| Formula | Symmetry | Theory | Result |
|---|---|---|---|
| TiSc2CoO6 | R3 | ML-r²SCAN+U shifted to the HSE06 gap | refractive index at 589 nm 2.20 |
| Pd14MnSb | P4/mmm | ML-DFT-r2SCAN | magnitude of the spin polarisation P at the Fermi energy 18.7 % |
| ScV4NbSi4 | P4/m | ML-DFT-r2SCAN | elastic stiffness constant C66 120.8 GPa |
| SrAu3Al4 | P4/mmm | ML-DFT-r2SCAN | lowest free-carrier plasma energy 4.64 eV |